## amorphous Sr69Si31 oxide
ML-r2SCAN results
remark: a learned potential made the glass
ΔE<sub>form</sub>: -3.15 eV atom⁻¹

## amorphous 77.7SiO<sub>2</sub>-16MgO-6.4Al<sub>2</sub>O<sub>3</sub> (mol%)
ML-r2SCAN results
remark: a learned potential made the glass
ΔE<sub>form</sub>: -2.93 eV atom⁻¹

## amorphous Ga27S73
ML-r2SCAN+D3 results
remark: a learned potential made the glass
ΔE<sub>form</sub>: -0.36 eV atom⁻¹

## a-Si<sub>0.97</sub>Sr<sub>0.03</sub>O<sub>1.337</sub>N<sub>0.422</sub>
ML-r2SCAN results
remark: a learned potential made the glass
ΔE<sub>form</sub>: -2.38 eV atom⁻¹